# Output of a DFT surrogate for possibly hypothetical materials (not calculations)

[ML-r2SCAN meta-GGA] C4H6N10 [No. 14], C_H + H_C antisite pair, charge: 0: defect formation energy E_form of a closely spaced antisite pair = 1.00 eV
[ML-HSE06+SOC] In0.3125Al0.6875As0.25P0.75/In0.25Ga0.75As heterojunction, coherently strained to (001)-oriented In0.3125Ga0.6875As (remark: this method failed a lab check): hole barrier from In0.3125Al0.6875As0.25P0.75 into In0.25Ga0.75As = -0.58 eV
[ML-HSE06 hybrid DFT] Mo2LaRbO8 [No. 126]: predicted E_g = 5.16 eV
[ML-r2SCAN+rVV10 with HSE06 band edges] In(101) on KBr(001): n-SBH = 2.29 eV
[ML-r2SCAN meta-GGA] Ca2AgP2O8 (1-10) surface [No. 2]: surface formation energy = 0.54 J/m2
[ML-r2SCAN meta-GGA] Be5Ge3B [Cmcm]: heat of formation = 0.21 eV per atom
[ML-r2SCAN+rVV10] Ta8P3Se [No. 99]: modulus of elasticity in shear = 81 GPa
[ML-r2SCAN+rVV10 with HSE06 band edges] Fe(110) on YVO4(110): n-SBH = 0.41 eV
[ML-r2SCAN with HSE06 band edges] ZrGa–CdZnTe2(001) interface (remark: this method failed a lab check): n-SBH = 0.77 eV
[an ML model of the study of adsorption in HSE06+D4 (starting from r2SCAN's structures)] V3Ca5O13 (10-11) surface [No. 176]: E_ads of OH (HSE06+D4) = 0.36 eV
[ML-r2SCAN+rVV10] Os(0001) on Sr-terminated SrZrO3(010) (remark: this method failed a lab check): interfacial cleavage energy = 0.99 J/m2
[ML-r2SCAN meta-GGA] Ir–AlN(0001) interface: interface energy = 2.60 J/m2